ML-r²SCAN predicts that the Cl$_2$N$_2$OSiY$_2$(100) surface (space group I-4) has a γ$_{surf}$ of 0.94 J/m2.

ML-HSE predicts that TlCeSe2 (space group R-3m) has a predicted E$_{gap}$ of 2.59 eV.

ML-RPBE gives the Au$_4$Ga$_7$Zr$_3$(001) surface (space group C2/m) a DFT (RPBE) adsorption energy for H* of -0.08 eV.

ML-r²SCAN gives the CoCa–amorphous ZrO$_2$ interface (remark: a learned potential made the glass) an unrelaxed interfacial separation energy per unit area of 2.81 J/m2.

ML-r²SCAN predicts that the B$_3$RuV(110) surface (space group Cmcm) has a γ$_{surf}$ of 2.74 J/m2.

ML-HSE gives the (114) surface of GdIn2O4Br (space group P4/mmm) (from the bulk band edges) an ionization potential of 6.99 eV.

ML-r²SCAN gives the Nb$_3$Mo–amorphous ZrO$_2$ interface (remark: a learned potential made the glass; this method failed a lab check) an effective work function of 3.93 eV.

ML-r²SCAN predicts that O$_5$P$_2$Si (space group Cmc2$_1$) has a predicted E$_{gap}$ of 4.57 eV.

ML-r²SCAN gives (In,Th)O$_x$-inserted amorphous SiO$_2$/HfO$_2$ (inserted cations: 50% In, 50% Th) (remark: a learned potential made the glass; this method failed a lab check; the HfO2 is largely crystalline) a threshold-voltage change (ΔV$_{TH}$) of -0.214 V.

ML-r2SCAN+rVV10 with HSE06 band edges predicts that the AgMg(110)–Ga$_2$O$_3$(100) (β-gallia structure) interface has an n-type Schottky barrier of 0.12 eV.

ML-r2SCAN+rVV10 with HSE06 band edges gives a film of YSb(100) [Fm-3m] on MgO(100) [Fm-3m], fit 2 (remark: this method failed a lab check) an n-type Schottky barrier of 3.39 eV.

ML-r2SCAN+U+rVV10 and HSE06 gives Br$_6$Cs$_4$Fe (space group R-3c) an ε(0) of 6.11.

ML-r²SCAN predicts that the (010) surface of Te5As2S5 (space group P-1) has a γ$_{surf}$ of 0.09 J/m2.

ML-r²SCAN gives AsTa$_2$W$_2$ (space group P4mm) a free-carrier plasma frequency of 4.08 eV.

ML-HSE gives the CuLaRaS$_3$(10-11) surface (space group P3$_1$21) (from the bulk band edges) an ionization potential of 5.17 eV.

ML-r²SCAN predicts that paired Ge-on-Cr and Cr-on-Ge antisites in CrGeTm (space group Imma) (charge: 0) has an energy cost of swapping two nearby atoms of 1.70 eV.

ML-r2SCAN+rVV10 with HSE06 band edges gives the Mo(110)–Y$_2$O$_3$(110) (bixbyite type) interface an n-type Schottky barrier of 1.75 eV.

ML-r2SCAN+rVV10 predicts that Rb3Na2AuTe2 (space group P2221) has an electron effective mass m* of 0.62 mₑ.

ML-r²SCAN gives Cr$_4$MgMnS$_8$ (space group F-43m) (at 300 K) a κ$_{lat}$ without phonon-isotope scattering of 16.5 W/mK.

ML-r2SCAN+rVV10 predicts that Ba$_3$IrO$_6$ (space group P2$_1$/c) has an electron effective mass m* of 1.27 mₑ.

ML-r²SCAN predicts that the Be$_2$Co$_3$V(100) surface (space group Pmma) has a vacuum work function of 4.90 eV.

ML-r2SCAN with HSE06 band edges predicts that MoAl5 on Cd2SeTe(001) (remark: this method failed a lab check) has an n-type Schottky barrier of -0.17 eV.

ML-r²SCAN gives CuIMnO$_6$ (space group P4$_2$nm) an electron effective mass m* of 1.84 mₑ.

ML-r²SCAN predicts that the IrTa–amorphous Al$_2$O$_3$ interface, with 2 O/nm² at the interface (remark: a learned potential made the glass) has an unrelaxed interfacial separation energy per unit area of 2.89 J/m2.

ML-r2SCAN, quasi-harmonic to first order gives InNTi$_3$ (space group Pm-3m) a direction-averaged linear expansion coefficient α$_L$(300 K) computed with the r2SCAN functional of 6.6 10⁻⁶/K.

ML-r²SCAN predicts that the Hg$_2$Se$_4$Si(100) surface (space group P-42m) has an ionization potential of 5.88 eV.

ML-r2SCAN+rVV10 predicts that the Er$_2$PoSeTe$_4$Y$_2$(01-15) surface (space group R-3m) has a γ$_{surf}$ of 0.56 J/m2.

ML-r²SCAN gives the Pb$_3$Zn–amorphous SiO$_2$ interface (remark: a learned potential made the glass) an unrelaxed interfacial separation energy per unit area of 0.04 J/m2.

ML-r²SCAN predicts that amorphous SiO2/HfO2 with an oxide layer of 75% Ca and 25% Ga (remark: a learned potential made the glass; this method failed a lab check; the HfO2 is largely crystalline) has a threshold-voltage change (ΔV$_{TH}$) of -0.661 V.

ML-RPBE predicts that the COV(100) surface (space group I-42d) has a DFT (RPBE) adsorption energy for C* of 3.16 eV.

ML-r2SCAN+rVV10 predicts that the AlOBr bilayer (remark: this method failed a lab check) has an interfacial work of separation of 0.224 J/m2.

ML-r²SCAN gives the Ca$_3$Co$_3$Ge$_7$La$_2$(001) surface (space group P2$_1$/c) a γ$_{surf}$ of 0.97 J/m2.